Rough figures, taken from calculations and perturbed at random

Crystal & Space group & System & Method & Remark & Result \\
\hline
cubic diamond (carbon) & - & Sn substitutional complexed with a S substitutional & approximate hybrid DFT (HSE06) & S_C–Sn_C(0) has rearranged away from the named sites; the host may rearrange around S_C–Sn_C(0); S_C–Sn_C(0) may not be converged & (+1/0) charge transition level above the VBM 2.99 eV \\
gallium(III) arsenide (GaAs) & - & Te atom occupying an As lattice site complexed with a Se atom occupying an As lattice site & approximate hybrid DFT (HSE06) & the host may rearrange around Se_As–Te_As(0); at or just beyond a band edge in HSE06 & (+2/0) charge transition level above the VBM 1.33 eV \\
o-hafnium dioxide & Pca2$_{1}$, #29 & vacant O site complexed with a Zr atom occupying a Hf lattice site & approximate hybrid DFT (HSE06) & - & (+1/0) charge transition level above the VBM 3.49 eV \\
beta-Si3N4 & P63/m & O on N's site next to Si on N's site & approximate hybrid DFT (HSE06) & - & (0/−1) charge transition level above the VBM 4.11 eV \\